Machine-learning estimates, not calculations

Calculations on interstitial antimony (Sbᵢ) diffusion in Si (Fd3̄m) (diamond-cubic, q = +3) with ML-r²SCAN yield a migration barrier of 1.52 eV.